At the ML-DFT (PBEsol) level, the (0001) surface plane of trigonal ZnPtS2 (No. 164) shows a surface energy σ of 0.3 J/m^2.
According to ML-DFT (r2SCAN), amorphous Ta38Al37Zr25 oxide (remark: a learned potential made the glass) has a zero-frequency dielectric constant of 16.
According to ML-DFT (r2SCAN), the Mo host with Ca solute at T = 700 K has a grain boundary segregation free energy of -1.5 eV.
According to ML-DFT (r2SCAN), the largely disordered MoSr–HfSiO4 interface, interfacial oxygen 7 nm⁻² (remark: a learned potential made the glass; this method failed a lab check) has an effective workfunction Φ_eff of 3.6 eV.